At the ML-r2SCAN meta-GGA level, Ca₃Pd₂Zn₄ (C2/m) shows an estimated energy gap of 0.00 eV. According to ML-r2SCAN meta-GGA, CuPd₂Ag (P4/mmm) has an estimated energy gap of 0.00 eV. According to ML-r2SCAN+rVV10, Mo2C (Pbcn) has an estimated energy gap of 0.00 eV. At the ML-r2SCAN meta-GGA level, Li₈MgNi (R3̄m) shows an estimated energy gap of 0.00 eV. At the ML-DFT-LDA level, MnIrGe₂ (Pmn2₁) shows an estimated energy gap of 0.00 eV. According to ML-r2SCAN+rVV10, Ag₂Cu₂MgSnSi₂Te₈ (P1) has an estimated energy gap of 0.76 eV. According to ML-r2SCAN meta-GGA, Ba₂ZnNiO₅ (Amm2) has an estimated energy gap of 0.74 eV. According to ML-r2SCAN meta-GGA, PtHo₂Al₃ (P6/mmm) (remark: 4f levels left out) has an estimated energy gap of 0.00 eV. At the ML-r2SCAN meta-GGA level, Zr₄TiC₅ (P6̄m2) shows an estimated energy gap of 0.00 eV. According to ML-r2SCAN+rVV10, NaCeP2S6 (P-1) has an estimated energy gap of 0.89 eV. At the ML-DFT (PBEsol) level, Sc5Al3Cu3As2Pt5 (P4/mmm) shows an estimated energy gap of 0.00 eV. According to ML-r2SCAN meta-GGA, SrCu₇Zn₅ (I4/mmm) has an estimated energy gap of 0.00 eV.